Surrogate-model predictions for materials that may not exist (not first-principles results).

Calculations on Ra2InSbO6 in Fm-3m with ML-r2SCANh yield a static ε_r of 16.5.
With ML-r2SCAN, we obtain for Ca3Gd6Cu8O24 in P-1 a static ε_r of 22.0.
With ML-r2SCANh, we obtain for CsYW2O8 in P-4, #81 a static ε_r of 11.9.
With ML-r2SCAN+U and HSE06, we obtain for Ra4Mn2O7 in Cmce, #64 a static ε_r of 15.8.